Estimates from a network trained on simulations for materials that may not exist:

crystal  method  free energy of segregation to grain boundaries [eV]
Ni(Zr) alloy at 500 K  ML-r2SCAN  -1.15
Rh(Mo) alloy at 550 K  ML-r2SCAN  -0.17
Tl in Cu at 500 K  ML-r2SCAN  -0.75
Ru(Ir) alloy at 450 K  ML-r2SCAN  -0.17
lithium in hexagonal close-packed cobalt at 750 K  ML-r2SCAN  -0.19
In in Ti at 500 K  ML-r2SCAN  -0.24
Ag(Fe) alloy at 500 K  ML-r2SCAN  -0.10
Zr in hcp Co at 700 K  ML-r2SCAN  -0.89
boron in hexagonal close-packed cobalt at 650 K  ML-r2SCAN  -1.30
Ni(Cr) alloy at 500 K  ML-r2SCAN  -0.19
P in Ti at 500 K  ML-r2SCAN  -0.68
Co(Ru) alloy at 750 K  ML-r2SCAN  -0.23